Surrogate-model predictions

surrogate r2SCAN gives zirconium interstitial migration in zinc-blende AlAs (2+ charge state) a migration barrier of 1.87 eV.

estimated r2SCAN predicts that Fe migration by the vacancy mechanism in HfO2 in Pca21 (polar orthorhombic, on Hf's site, paired with a vacancy of Hf, charge -3) has a migration barrier of 2.78 eV.

surrogate HSE06 gives the arsenic–vacancy pair moving on the oxygen sublattice in θ-Al2O3 (1+ charge state) a migration barrier of 2.91 eV.

ML-estimated r2SCAN gives Fe migration by the vacancy mechanism in ZnTe in F-43m (zinc-blende, on Zn's site, paired with a vacancy of Zn, charge 0) a migration barrier of 1.36 eV.

ML-estimated r2SCAN predicts that the tantalum–vacancy pair moving on the gallium sublattice in β-Ga2O3 (1- charge state) has a migration barrier of 2.38 eV.

estimated HSE06 gives sulfur interstitial migration in orthorhombic YF3 (neutral charge state) a migration barrier of 0.67 eV.

estimated HSE06 gives the hafnium–vacancy pair moving on the zinc sublattice in zinc-blende ZnS (neutral charge state) a migration barrier of 1.6 eV.

surrogate HSE06 gives the scandium–vacancy pair moving on the silicon sublattice in 3C-SiC (2- charge state) a migration barrier of 3.96 eV.

ML-r2SCAN gives tungsten interstitial migration in bixbyite Sc2O3 (2+ charge state) a migration barrier of 2.32 eV.

ML-estimated r2SCAN predicts that barium interstitial migration in zircon-type HfSiO4 (2+ charge state) has a migration barrier of 0.31 eV.

ML-estimated r2SCAN gives P migration by the interstitial mechanism in Cu2O in Pn-3m (cuprite, charge -1) a migration barrier of 0.97 eV.

ML-r2SCAN predicts that gold interstitial migration in zinc-blende CdTe (1+ charge state) has a migration barrier of 0.47 eV.

surrogate r2SCAN predicts that As migration by the interstitial mechanism in TiO2 in I41/amd (anatase, charge +3) has a migration barrier of 1.46 eV.

ML-predicted r2SCAN gives the lanthanum–vacancy pair moving on the carbon sublattice in diamond-cubic C (1+ charge state) a migration barrier of 10.08 eV.

surrogate r2SCAN gives the phosphorus–vacancy pair moving on the nitrogen sublattice in β-Si3N4 (3+ charge state) a migration barrier of 3.73 eV.

ML-estimated HSE06 gives the iodine–vacancy pair moving on the oxygen sublattice in zircon-type ZrSiO4 (1+ charge state) a migration barrier of 4.31 eV.

surrogate r2SCAN gives the phosphorus–vacancy pair moving on the zinc sublattice in wurtzite ZnO (1- charge state) a migration barrier of 2.8 eV.

ML-estimated r2SCAN predicts that tin interstitial migration in rock-salt MgO (neutral charge state) has a migration barrier of 0.65 eV.